# Surrogate-model predictions for known or invented materials (not first-principles results)

| compound | symmetry | functional | electrical resistivity at 300 K [μΩ cm] |
|---|---|---|---|
| TbY$_{2}$Bi$_{3}$Se$_{7}$ | C2/m | ML-r2SCAN meta-GGA | 77 |